At the ML-HSE06 with spin–orbit coupling level, In0.1875Ga0.8125Sb/In0.25Ga0.75As0.3125Sb0.6875 on In0.875Al0.125As(001) (remark: this method failed a lab check) shows a conduction-band offset (In0.25Ga0.75As0.3125Sb0.6875 minus In0.1875Ga0.8125Sb) of -0.31 eV.

At the ML-HSE06 with spin–orbit coupling level, Al0.125Ga0.875As/In0.375Al0.625As0.75P0.25 on GaAs(001) (remark: this method failed a lab check) shows a conduction-band offset (In0.375Al0.625As0.75P0.25 minus Al0.125Ga0.875As) of 0.12 eV.

At the ML-HSE06 with spin–orbit coupling level, the InAlP (In fraction 0.625)/InAlAs (In fraction 0.5625) heterojunction, pseudomorphic on AlAs(110) (remark: this method failed a lab check) shows a conduction-band offset (In0.5625Al0.4375As minus In0.625Al0.375P) of -0.23 eV.

According to ML-HSE06 with spin–orbit coupling, the In0.4375Al0.1875Ga0.375As0.625P0.375/AlGaAs (Al fraction 0.125) heterojunction, pseudomorphic on Ge(110) (remark: this method failed a lab check) has a conduction-band offset (Al0.125Ga0.875As minus In0.4375Al0.1875Ga0.375As0.625P0.375) of 0.02 eV.

At the ML-HSE06 with spin–orbit coupling level, the Zn0.9375Cd0.0625S0.375Se0.625/In0.5Al0.1875Ga0.3125P heterojunction, pseudomorphic on GaAs(110) (remark: this method failed a lab check) shows a conduction-band offset (In0.5Al0.1875Ga0.3125P minus Zn0.9375Cd0.0625S0.375Se0.625) of 0.29 eV.

According to ML-HSE06 with spin–orbit coupling, the In0.375Ga0.625As0.875P0.125/GaAsSb (Sb fraction 0.125) heterojunction, pseudomorphic on GaAs(110) (remark: this method failed a lab check) has a conduction-band offset (GaAs0.875Sb0.125 minus In0.375Ga0.625As0.875P0.125) of 0.19 eV.

At the ML-HSE06 with spin–orbit coupling level, the Al0.0625Ga0.9375As0.6875P0.3125/InAlAs (In fraction 0.1875) heterojunction, pseudomorphic on InP(001) (remark: this method failed a lab check) shows a conduction-band offset (In0.1875Al0.8125As minus Al0.0625Ga0.9375As0.6875P0.3125) of 0.35 eV.

At the ML-HSE06 with spin–orbit coupling level, In0.25Ga0.75As0.75Sb0.25/GaAs0.25Sb0.75 on InP(001) (remark: this method failed a lab check) shows a conduction-band offset (GaAs0.25Sb0.75 minus In0.25Ga0.75As0.75Sb0.25) of 0.46 eV.

At the ML-HSE06 with spin–orbit coupling level, the InGaAs (In fraction 0.5)/InAs heterojunction, pseudomorphic on In0.125Ga0.875P(001) (remark: this method failed a lab check) shows a conduction-band offset (InAs minus In0.5Ga0.5As) of -0.38 eV.

At the ML-HSE06 with spin–orbit coupling level, the SiGe (Ge fraction 0.53125)/SiGe (Ge fraction 0.9375) heterojunction, pseudomorphic on Ge(001) (remark: this method failed a lab check) shows a conduction-band offset (Si0.0625Ge0.9375 minus Si0.46875Ge0.53125) of 0.32 eV.

At the ML-HSE06 with spin–orbit coupling level, In0.4375Ga0.5625P/Al0.125Ga0.875As on GaP(001) (remark: this method failed a lab check) shows a conduction-band offset (Al0.125Ga0.875As minus In0.4375Ga0.5625P) of 0.05 eV.

At the ML-HSE06 with spin–orbit coupling level, the SiGe (Ge fraction 0.96875)/SiGe (Ge fraction 0.28125) heterojunction, pseudomorphic on Si0.65625Ge0.34375(001) (remark: this method failed a lab check) shows a conduction-band offset (Si0.71875Ge0.28125 minus Si0.03125Ge0.96875) of -0.35 eV.

According to ML-HSE06 with spin–orbit coupling, the InAsSb (Sb fraction 0.25)/Al0.5Ga0.5As0.25P0.75 heterojunction, pseudomorphic on GaAs(001) (remark: this method failed a lab check) has a conduction-band offset (Al0.5Ga0.5As0.25P0.75 minus InAs0.75Sb0.25) of 0.59 eV.

According to ML-HSE06 with spin–orbit coupling, the GaP/AlAsP (P fraction 0.3125) heterojunction, pseudomorphic on GaP0.75Sb0.25(001) (remark: this method failed a lab check) has a conduction-band offset (AlAs0.6875P0.3125 minus GaP) of -0.13 eV.

At the ML-HSE06 with spin–orbit coupling level, the InP/ZnSTe (Te fraction 0.3125) heterojunction, pseudomorphic on Ge(110) (remark: this method failed a lab check) shows a conduction-band offset (ZnS0.6875Te0.3125 minus InP) of 0.29 eV.

At the ML-HSE06 with spin–orbit coupling level, Cd0.125Mg0.875S/In0.5625Al0.4375P on GaAs0.625Sb0.375(001) (remark: this method failed a lab check) shows a conduction-band offset (In0.5625Al0.4375P minus Cd0.125Mg0.875S) of -0.20 eV.

At the ML-HSE06 with spin–orbit coupling level, the AlGaN (Al fraction 0.1875)/InGaN (In fraction 0.0625) heterojunction, pseudomorphic on Al0.8125Ga0.1875N(0001) (remark: this method failed a lab check) shows a conduction-band offset (In0.0625Ga0.9375N minus Al0.1875Ga0.8125N) of -0.42 eV.

According to ML-HSE06 with spin–orbit coupling, the InSb/GaSb heterojunction, pseudomorphic on InAs0.8125Sb0.1875(110) (remark: this method failed a lab check) has a conduction-band offset (GaSb minus InSb) of 0.02 eV.

At the ML-HSE06 with spin–orbit coupling level, the InGaAs (In fraction 0.4375)/In0.5Ga0.5As0.3125P0.6875 heterojunction, pseudomorphic on InP(110) (remark: this method failed a lab check) shows a conduction-band offset (In0.5Ga0.5As0.3125P0.6875 minus In0.4375Ga0.5625As) of 0.20 eV.

At the ML-HSE06 with spin–orbit coupling level, the In0.0625Al0.75Ga0.1875Sb/InAlSb (In fraction 0.1875) heterojunction, pseudomorphic on AlSb(001) (remark: this method failed a lab check) shows a conduction-band offset (In0.1875Al0.8125Sb minus In0.0625Al0.75Ga0.1875Sb) of 0.02 eV.

At the ML-HSE06 with spin–orbit coupling level, the GaP/GaAs heterojunction, pseudomorphic on GaP(001) (remark: this method failed a lab check) shows a conduction-band offset (GaAs minus GaP) of -0.07 eV.

According to ML-HSE06 with spin–orbit coupling, the ZnCdSe (Zn fraction 0.625)/In0.625Ga0.375As0.1875P0.8125 heterojunction, pseudomorphic on InP(001) (remark: this method failed a lab check) has a conduction-band offset (In0.625Ga0.375As0.1875P0.8125 minus Zn0.625Cd0.375Se) of -0.02 eV.

According to ML-HSE06 with spin–orbit coupling, the In0.1875Al0.125Ga0.6875N/InAlN (In fraction 0.125) heterojunction, pseudomorphic on In0.3125Al0.6875N(0001) (remark: this method failed a lab check) has a conduction-band offset (In0.125Al0.875N minus In0.1875Al0.125Ga0.6875N) of 0.96 eV.

According to ML-HSE06 with spin–orbit coupling, GaAs0.5P0.5/In0.9375Al0.0625As0.875Sb0.125 on Si(001) (remark: this method failed a lab check) has a conduction-band offset (In0.9375Al0.0625As0.875Sb0.125 minus GaAs0.5P0.5) of -0.71 eV.

According to ML-HSE06 with spin–orbit coupling, Zn0.4375Cd0.5625Se/In0.6875Al0.25Ga0.0625As0.9375Sb0.0625 on Zn0.375Cd0.625Se(001) (remark: this method failed a lab check) has a conduction-band offset (In0.6875Al0.25Ga0.0625As0.9375Sb0.0625 minus Zn0.4375Cd0.5625Se) of -0.05 eV.

According to ML-HSE06 with spin–orbit coupling, Al0.375Ga0.625P/Al0.5625Ga0.4375As0.5625P0.4375 on Al0.9375Ga0.0625P(001) (remark: this method failed a lab check) has a conduction-band offset (Al0.5625Ga0.4375As0.5625P0.4375 minus Al0.375Ga0.625P) of -0.07 eV.

At the ML-HSE06 with spin–orbit coupling level, the GaAs/In0.0625Al0.625Ga0.3125As0.8125Sb0.1875 heterojunction, pseudomorphic on In0.4375Ga0.5625As(001) (remark: this method failed a lab check) shows a conduction-band offset (In0.0625Al0.625Ga0.3125As0.8125Sb0.1875 minus GaAs) of 0.56 eV.

According to ML-HSE06 with spin–orbit coupling, the InGaP (In fraction 0.5)/AlGaAs (Al fraction 0.5) heterojunction, pseudomorphic on In0.375Al0.625As(001) (remark: this method failed a lab check) has a conduction-band offset (Al0.5Ga0.5As minus In0.5Ga0.5P) of 0.22 eV.

At the ML-HSE06 with spin–orbit coupling level, the InGaAs (In fraction 0.6875)/Al0.25Ga0.75As0.4375P0.5Sb0.0625 heterojunction, pseudomorphic on Ge(110) (remark: this method failed a lab check) shows a conduction-band offset (Al0.25Ga0.75As0.4375P0.5Sb0.0625 minus In0.6875Ga0.3125As) of 0.75 eV.

According to ML-HSE06 with spin–orbit coupling, the InGaP (In fraction 0.75)/InGaAs (In fraction 0.75) heterojunction, pseudomorphic on InP(001) (remark: this method failed a lab check) has a conduction-band offset (In0.75Ga0.25As minus In0.75Ga0.25P) of -0.49 eV.

At the ML-HSE06 with spin–orbit coupling level, the AlGaSb (Al fraction 0.4375)/InAlSb (In fraction 0.125) heterojunction, pseudomorphic on Al0.0625Ga0.9375Sb(110) (remark: this method failed a lab check) shows a conduction-band offset (In0.125Al0.875Sb minus Al0.4375Ga0.5625Sb) of 0.07 eV.

According to ML-HSE06 with spin–orbit coupling, the In0.5Ga0.5As0.5625P0.4375/AlAsSb (Sb fraction 0.25) heterojunction, pseudomorphic on In0.125Ga0.875As(001) (remark: this method failed a lab check) has a conduction-band offset (AlAs0.75Sb0.25 minus In0.5Ga0.5As0.5625P0.4375) of 0.30 eV.